Estimates, from a fitted model

Columns: ML-estimated longitudinal sound speed [km·s⁻¹]; ML-estimated total thermal conductivity [W/(m K)]
FeSn2.99B0.01P4, 4.92 2.73
ZnTiAg2Sb2, 3.85 0.94
Ca2.99Mg0.01Fe1.87Al0.13Si3O12 (space group Ia-3d), 8.5 7.1
GdNiSb, 4.31 2.54
MgCdSi2P4, 6.4 10.6
Pr4Fe2GeO11, 5.9 2.92